Values estimated by a neural network for known or invented materials.

formula, method, remark, Schottky barrier height for electrons [eV]
Pm-3m PrCd(111) on R-3m Bi2Te2Se(0001), ML-r2SCAN+rVV10 with HSE06 band edges, this method failed a lab check; 4f levels left out, -0.6
C2/m NbAs2(10-1) on C2/c CaAl4O7(100), ML-r2SCAN+rVV10 with HSE06 band edges, this method failed a lab check, 3.0
Pnma PdGe(101) on P212121 BeO2H2(101), ML-r2SCAN+rVV10 with HSE06 band edges, this method failed a lab check, 2.9
P4/mmm TiAl(101) on P63mc AlN(0001)A, ML-r2SCAN+rVV10 with HSE06 band edges, this method failed a lab check, 2.7
P-6m2 MoP(10-10) on R-3m Sb2Te3(0001), ML-r2SCAN+rVV10 with HSE06 band edges, this method failed a lab check, 0.0
R-3m Bi(01-12) on Pbca ZnAs(001), ML-r2SCAN+rVV10 with HSE06 band edges, this method failed a lab check, 0.7
P42/mnm CoGa3(001) on Immm RbO(001), ML-r2SCAN+rVV10 with HSE06 band edges, this method failed a lab check, 2.7
"Fm-3m NdSe(100) on Fm-3m MgO(100), lattice match 2", ML-r2SCAN+rVV10 with HSE06 band edges, this method failed a lab check; 4f levels left out, 2.5
"P63/mmc V2AlC(0001) on Fm-3m ZrO2(110), lattice match 4", ML-r2SCAN+rVV10 with HSE06 band edges, this method failed a lab check, 0.6
Pm-3m Ti3AlN(100) on C2/c LaNbO4(110), ML-r2SCAN+rVV10 with HSE06 band edges, this method failed a lab check, 1.0
P4/mmm CuAu(101) on P-3m1 Ho2O2Se(0001), ML-r2SCAN+rVV10 with HSE06 band edges, this method failed a lab check; 4f levels left out, 1.8
Pnma Co2Si(100) on Fm-3m KI(100), ML-r2SCAN+rVV10 with HSE06 band edges, this method failed a lab check, 1.5
P63/mmc Ti(10-11) on R3m InSe(0001), ML-r2SCAN+rVV10 with HSE06 band edges, this method failed a lab check, 0.7
C2/m NbAs2(20-1) on R-3m KLaTe2(10-14), ML-r2SCAN+rVV10 with HSE06 band edges, this method failed a lab check, 1.1
Cmcm NiB(010) on Pnma LaYO3(100), ML-r2SCAN+rVV10 with HSE06 band edges, this method failed a lab check, 3.3
Fd-3m YIr2(111) on P3121 Te(10-10), ML-r2SCAN+rVV10 with HSE06 band edges, this method failed a lab check, 0.4
Fm-3m Pt(111) on F-43m GaP(110), ML-r2SCAN+rVV10 with HSE06 band edges, this method failed a lab check, 1.1
"Fd-3m ZrW2(110) on I41/amd In2S3(001), fit 2", ML-r2SCAN+rVV10 with HSE06 band edges, this method failed a lab check, 0.1
P63/mmc Mg(0001) on P63mc GaN(10-10), ML-r2SCAN+rVV10 with HSE06 band edges, this method failed a lab check, 1.2
P63/mmc Ti2InN(0001) on P-3m1 Ag2BaS2(0001), ML-r2SCAN+rVV10 with HSE06 band edges, this method failed a lab check, 0.0
"Pm-3m ZrRu(110) on I-42d MgGeAs2(110), fit 2", ML-r2SCAN+rVV10 with HSE06 band edges, this method failed a lab check, 0.5
P6/mmm YCu5(0001) on Pnma Sr2Sn(100), ML-r2SCAN+rVV10 with HSE06 band edges, this method failed a lab check, 0.2
P63mc MoN(11-20) on R32 Ga7Te10(01-12), ML-r2SCAN+rVV10 with HSE06 band edges, this method failed a lab check, 0.8
I4/mmm VNi3(001) on P-4m2 InGaAs2(001) [zincblende (100)], ML-r2SCAN+rVV10 with HSE06 band edges, this method failed a lab check, 0.1